Values estimated by a neural network for materials that may not exist (not simulated directly)

compound, space group, theory, interband ε2 averaged over 800–2500 nm
Ti5ZnAs4PPb2, P4/mmm, ML-r2SCAN, 28.4
Mg2Zr3In3, P63/mcm, ML-r2SCAN, 33.5
BaCaAs2, I4/mmm, ML-r2SCAN, 4.5
tetragonal PdCo9Nb2, P4/mmm, ML-r2SCAN, 51.5
rhombohedral LaAlRh4Sc2, R-3m, ML-r2SCAN, 46.1
monoclinic Pt9PdSc2, P2, ML-r2SCAN, 49.6
monoclinic SnZrS, C2/m, ML-r2SCAN, 18.9
rhombohedral La8Sb3Se4S, R-3m, ML-r2SCAN+rVV10, 6.0
LaSc2AlCo4, P21/m, ML-r2SCAN, 40.7
tetragonal V4SbSe8, I-4m2, ML-r2SCAN, 11.7
orthorhombic ZrAl6Si, Amm2, ML-r2SCAN, 56.7
rhombohedral Ta3Ti2, R-3m, ML-r2SCAN, 53.0
rhombohedral La8GeTe4S3, R-3m, ML-r2SCAN+rVV10, 16.7
monoclinic Mg5Tl6Sb, Cm, ML-r2SCAN, 67.8
tetragonal Ni6Cu2InAl3, P-4m2, ML-r2SCAN, 23.5
trigonal Bi3TeSe2, P-3m1, ML-r2SCAN+rVV10, 12.9